Output of a DFT surrogate for known or invented materials (not first-principles results):

## BaSc7In7Cu14Sn2 (space group Amm2)
ML-r2SCAN results
imaginary relative permittivity (2nk) at 633 nm: 20.2

## Hf3Ta3Cu5Ag14Pd3 (space group P4/nmm)
ML-r2SCAN results
ε_2 at 5 eV excluding the intraband (Drude) term: 7.06

## Hf-W-Ru compound Hf2W2Ru3 (space group C2/m)
ML-r2SCAN+rVV10 results
ferromagnetic stabilization energy relative to the lowest competing magnetic order: -2 meV per magnetic atom

## SnCl2 (stannous chloride) (space group C2/m), T = 300 K
ML-r2SCAN+U+rVV10 results
κ_L: 0.85 W/(m·K)

## PdC10N2H10Br2 (space group P-1)
ML-r2SCAN+rVV10 shifted to the HSE06 gap results
threshold energy for direct absorption of 10 per micrometer: 4.28 eV

## YBiSeO6 (space group P-31c), at 300 K
ML-r2SCAN+U results
C_V per unit volume: 2.43 MJ/(m³ K)

## Mo-Cu compound Mo3Cu2 (space group Immm)
ML-r2SCAN results
ε_2 at 1.25 eV excluding the intraband (Drude) term: 39.4

## SeV5Al4 (space group P4/mmm)
ML-r2SCAN results
elastic constant C13: 69 GPa

## La-Co-Ni compound LaCoNi6 (space group P4/mmm)
ML-r2SCAN results
transverse sound velocity: 2.60 km/s

## SrSnO3 (strontium stannate) (space group R-3), (01-12)-oriented surface, from the bulk band edges
ML-HSE06 results
E_vac − E_CBM: 1.89 eV

## Tm-Mg-In-Ga compound TmMgInGa (space group Pmmm)
ML-r2SCAN results
ε_2 at 2 eV excluding the intraband (Drude) term: 32.8

## Fe2S3 (space group R-3c)
ML-r2SCAN results
magnetization: 0.003 T

## Ba2Te9 (barium telluride) (space group Cc)
ML-r2SCAN+rVV10 shifted to the HSE06 gap results
n(0): 4.13

## CaAuF5 (calcium gold fluoride) (space group P-1), T = 300 K
ML-r2SCAN results
κ_L: 1.65 W/(m·K)

## Ba3TiSn2O9 (barium titanium tin oxide) (space group P-3m1)
ML-r2SCAN+U and HSE06 results
frequency of the highest polar LO mode: 736 cm⁻¹

## Sr-Ni-Ti compound Sr2NiTi (space group Amm2)
ML-r2SCAN results
absolute spin polarisation at the Fermi level: 1.3 %